These calculated values have been blurred a little, so none is exact

| formula | symmetry | system | theory | remark | result |
|---|---|---|---|---|---|
| monoclinic hafnium(IV) oxide | #14 | Sn_Hf–Mg_Hf complex | approximate HSE06 hybrid DFT | the host may rearrange around Mg_Hf–Sn_Hf(+1); a lower state of Mg_Hf–Sn_Hf(+1) may be missing | (+/0) donor level above the valence band 0.37 eV |
| α-aluminum(III) oxide | - | Cuᵢ–La_Al complex | approximate HSE06 hybrid DFT | La_Al–Cu_i(+2) is lower with its parts further apart | (2+/+) double donor level above the valence band 2.7 eV |
| quartz (silicon(IV) oxide) | #154 | N_O–Mg_Si complex | approximate HSE06 hybrid DFT | Mg_Si–N_O can rearrange into a lower defect | (−/2−) double acceptor level above the valence band 4.8 eV |